A fitted model's guesses for real and hypothetical materials (not first-principles results).

formula & symmetry & system & theory & result \\
\hline
tetragonal Ce2N5PSr & I4/mcm, No. 140 & neutral vacant N site (VN), N-rich & ML-DFT-r2SCAN & ΔEf 1.49 eV \\
monoclinic PdRh2Sr2 & C2/c, No. 15 & - & ML-DFT-r2SCAN & K0 76 GPa \\
tetragonal Ag2NiSiSr & I4mm, No. 107 & - & ML-DFT-r2SCAN & K0 79 GPa \\
monoclinic C13H14N2O4S2 & P21, No. 4 & H vacancy hopping, ion charge: 1, path: the easiest & ML-r²SCAN+rVV10 on a learned potential's paths & migration energy ΔEm 0.72 eV \\